Estimated by a model fitted to DFT

According to surrogate r2SCAN+rVV10, Fm-3m ScSb(100) on I4/mmm In(001) has a work of separation of 0.85 J/m².